rhombohedral Ga2MnPdO6 in R3 | ML-r2SCAN+U | elastic constant C44: 70.4 GPa
monoclinic CaLaCoO4 in Cm | ML-r2SCAN+U | elastic constant C44: 79.7 GPa
tetragonal Al2BiP in I-42d | ML-r2SCAN+rVV10 | elastic constant C44: 51.4 GPa
ZrSb6As2 in P-3m1 | ML-r2SCAN+rVV10 | elastic constant C44: 25.0 GPa
tetragonal KSr3SnAs3S13 in P4 | ML-r2SCAN+rVV10 | elastic constant C44: 14.7 GPa
orthorhombic Y3In2 in Immm | ML-r²SCAN | elastic constant C44: 31.9 GPa
orthorhombic Y2Pd3Ge5 in Ibam | ML-r²SCAN | elastic constant C44: 40.6 GPa
orthorhombic HgTa2O6 in Pnma | ML-r²SCAN | elastic constant C44: 59.2 GPa
triclinic O12H12CdCl2N6 in P-1 | ML-r2SCAN+rVV10 | elastic constant C44: 10.4 GPa
tetragonal TbBiV2O8 in I-4m2 | ML-r²SCAN | elastic constant C44: 45.6 GPa
Ca3CoC4 in C2/m | ML-r²SCAN | elastic constant C44: 28.0 GPa
Sc8PTe4S3 in R-3m | ML-r²SCAN | elastic constant C44: 65.8 GPa
orthorhombic ErPtGe in Pnma | ML-r²SCAN | elastic constant C44: 75.2 GPa
orthorhombic HoV6Te8 in Cccm | ML-r²SCAN | elastic constant C44: 34.1 GPa
trigonal CaNbVO6 in P3 | ML-r²SCAN | elastic constant C44: 39.0 GPa
trigonal strontium zinc oxide in P3121 | ML-r²SCAN | elastic constant C44: 36.4 GPa
tetragonal MgAu5Sc4 in P4/mmm | ML-r²SCAN | elastic constant C44: 49.8 GPa
Sm3ZrC2Te2 in P3m1 | ML-r²SCAN | elastic constant C44: 66.3 GPa
trigonal ZnAl6SiP8 in P3m1 | ML-r2SCAN+rVV10 and r2SCAN | elastic constant C44: 44.7 GPa
orthorhombic Mn4Rh2Si3 in Amm2 | ML-r²SCAN | elastic constant C44: 78.2 GPa
monoclinic Mg3TeSe2 in Cc | ML-r2SCAN+rVV10 and r2SCAN | elastic constant C44: 18.5 GPa
monoclinic Mg8Al3GaSb4O24 in P21 | ML-r²SCAN | elastic constant C44: 105.9 GPa
Hf2Pt9Au in P4/mmm | ML-r²SCAN | elastic constant C44: 105.1 GPa
Ti3Zn2InNi7Ir3 in Amm2 | ML-r²SCAN | elastic constant C44: 96.3 GPa